Ca4Pd2O7 in P21/c | ML-r²SCAN | low-frequency dielectric constant 17
RaHfSe3 in C2/m, No. 12 | ML-r2SCAN and r2SCAN+rVV10 | low-frequency dielectric constant 35
K2CdGeSe4 in P1, No. 1 | ML-r2SCANh | low-frequency dielectric constant 9
SrIn4Se7 in Cmcm, No. 63 | ML-r2SCAN+rVV10 and PBEsol | low-frequency dielectric constant 15
RaMoO4 in P21/c | ML-r2SCAN+U and HSE06 | low-frequency dielectric constant 11
LiMgAlS3 in Cc | ML-HSEsol | low-frequency dielectric constant 6.4
Ba2In3Fe3O11 in Pc, No. 7 | ML-r²SCAN | low-frequency dielectric constant 16
CaUTi(CO4)3 in R3c | ML-r2SCAN+U and HSE06 | low-frequency dielectric constant 11
KDyP4O12 in R3 | ML-r²SCAN | low-frequency dielectric constant 6.3
TlFe3F9 in Pbcn | ML-r2SCAN+U and HSE06 | low-frequency dielectric constant 11
Sr2UO5 in C2/c | ML-r²SCAN | low-frequency dielectric constant 13
Ra2LuNbO6 in R-3m | ML-PBE0 | low-frequency dielectric constant 44
Rb2TeO4 in I4/mmm, No. 139 | ML-r²SCAN | low-frequency dielectric constant 9
Bi6WO12 in R-3, No. 148 | ML-r2SCANh | low-frequency dielectric constant 51
Y2WO6 in P212121, No. 19 | ML-r²SCAN | low-frequency dielectric constant 19
Sr17Fe2Ru2N17 in Ccc2 | ML-r2SCAN and HSE06 | low-frequency dielectric constant 16